# Values estimated by a neural network for real and hypothetical materials

We ran ML-r²SCAN with HSE06's shift on amorphous aluminum indium zinc tin oxide (In/(Al+In+Zn+Sn) = 0.33, Zn/(Al+In+Zn+Sn) = 0.17, Sn/(Al+In+Zn+Sn) = 0.12) (remark: a learned potential made the glass; this method failed a lab check) and found that its estimated Tauc band gap is 2.9 eV.

We ran ML-r2SCAN meta-GGA on monoclinic LaLu₇InGa₇S₈ (P2₁/m, no. 11) and found that its estimated E_gap is 0.0 eV.

When the (201) surface of Sr6Te2Mo3WO18 (P4212) (from the bulk band edges) is calculated with ML-r²SCAN+U, the VBM depth below vacuum is 4.8 eV.

We ran ML-r2SCAN meta-GGA on monoclinic Y₁₈In₃Ge₂P₆Se₁₂ (Pm, no. 6) and found that its bulk modulus B is 71 GPa.

When LiLa3SiS7 (P63) is calculated with ML-r²SCAN+rVV10, the bulk modulus B is 65 GPa.

When the (21-30) surface of TlW3Te3 (P63/m) is calculated with ML-r²SCAN+rVV10, the vacuum work function is 3.8 eV.

We ran ML-r²SCAN, quasi-harmonic to first order on BaTaF7 (Pa-3) and found that its average linear CTE at room temperature (r2SCAN) is 22 ×10⁻⁶ K⁻¹.

When monoclinic C₆H₁₈Cl₂O₆P₂Pd (Cc, no. 9) is calculated with ML-r²SCAN+rVV10, the electron effective mass is 16 m_0.